Estimated by a model fitted to DFT

We ran ML-estimated HSE06 on one Cu atom in an interstitial position with substitutional Ca on the Hf site as its nearest neighbour in HfO2 (space group Pca21) (remark: shallow levels aren't counted) and found that its transition level above valence band (-1/-3) is 5.21 eV.
We ran ML-predicted HSE06 on substitutional Cr on the Si sublattice next to a N atom occupying a Si site in 3C-SiC and found that its binding energy when E_F lies at the valence band's top is -0.25 eV.
When Ca in place of one Zr atom paired with the Zr vacancy in baddeleyite (ZrO2) is calculated with ML-estimated HSE06 (remark: shallow levels aren't counted), the 0/-2 thermodynamic level below the CBM is 3.68 eV.